Read every value below as a machine-learned estimate of what the stated method would give, not as a calculation or measurement. Some random noise has been added.

The estimated r2SCAN relaxed interfacial work of separation for Pb(001) bonded to TaSi2(11-21) (C40 structure) with B at 2.6 atoms per nm² in between (remark: not checked against measurements) is 1.1 J/m2.
Q: What is the estimated r2SCAN work of separation (relaxed, with the impurity staying on whichever surface gives the lower energy) for Au(111) on B-ended aluminium diboride-type NbB2(0001) with an amount of B equivalent to 0.23 ML trapped beneath the film (remark: not checked against measurements)? A: 1.0 J/m2.
The entry for a complex of Br substituting for O and P on the O sublattice at nearest-neighbour separation in Al2O3 (C2/m) records the estimated HSE06 binding energy (drop in energy from two distant neutral defects to one neutral pair) as about 2.3 eV.
Note that the estimated HSE06 neutral-state binding energy for the first-neighbour pair formed by substitutional Fe on the Si site and La occupying one Si site in SiGe, ordered as zinc blende (the real alloy is random) is 0.92 eV.
With estimated r2SCAN+rVV10, the work of adhesion (energy per area to part the interface into relaxed surfaces, leaving the impurity where the energy is lower) for HfO2(101) (tetragonal zirconia structure) coated with CuPd(110), with S at 0.57 monolayer coverage at the boundary (remark: this method failed a lab check: a work of adhesion's change between two substrates) is 0.6 J/m2.
Checked the estimated HSE06 neutral binding energy (referenced to the two isolated neutral defects, positive if pairing is favoured) for the 1NN complex of Cr on the Ti sublattice with the W_i defect in anatase TiO2 and got about 3.7 eV.
As for the Ag(111)/SiO2(001) (α-cristobalite structure) interface after the addition of 7.6 atoms of O per square nanometre (remark: this method failed a lab check: a work of adhesion's change between two substrates), the work of separation with estimated r2SCAN+rVV10 comes out at 2.6 J/m².
In this work, the relaxed interfacial work of separation for Tl(0001) on B-ended W2B(001) (CuAl2 structure) with 8.9 Cl atoms per square nanometre trapped beneath the film (remark: not checked against measurements) at the estimated r2SCAN level is about 0.04 J/m².
Within estimated r2SCAN+rVV10, the relaxed interfacial work of separation for an interface holding F impurities at 1.1e15 cm⁻² between W(110) and N-ended tungsten carbide-type TaN(10-12) (remark: this method has passed no lab check, and failed one on pairs that react) comes to 0.9 J/m2.
If you need the pairwise binding energy for the O interstitial in the first coordination shell of a single vanadium interstitial in quartz-type GeO2 (remark: all defects neutral), estimated HSE06 gives 5.8 eV.
Property: interstitial-to-cluster binding energy; system: the defect in silicon made by adding an interstitial Au atom to the SbV cluster (remark: all defects neutral); estimated HSE06 value: 5.2 eV.
The short answer is that the estimated r2SCAN relaxed work of adhesion for Ag(001) on Ti2N(101) (anti-rutile structure) with B at 1/2 monolayer coverage where the two meet (remark: not checked against measurements) is about 2.4 J/m2.
For the overall cluster binding energy (all species neutral, positive when more stable than the fully separated parts) for the B3MgV cluster in germanium, the estimated HSE06 value is 1.31 eV.
Within the estimated HSE06 approximation, the pair binding energy for the nearest-neighbour configuration of vanadium at a site normally held by Ga and the Cl_i defect in GaP (remark: all defects neutral) takes the value 2.39 eV.
Estimated HSE06 | substitutional In on the Si site adjacent to the Pt interstitial in SiGe, ordered as zinc blende (the real alloy is random) | association energy (energy released on pairing, with all species neutral) | 1.31 eV
For the interface segregation energy (referenced to the dopant inside the semiconductor, negative if the best interface site attracts it) for one Ge atom in place of a host Si atom at the interface that Si(001) forms with ScP (remark: an idealized interface), the estimated r2SCAN value is -0.4 eV.
If you need the neutral-pair binding energy for a single Ag atom replacing Ge adjacent to interstitial Pd in SiGe, ordered as zinc blende (the real alloy is random), estimated HSE06 gives 1.6 eV.
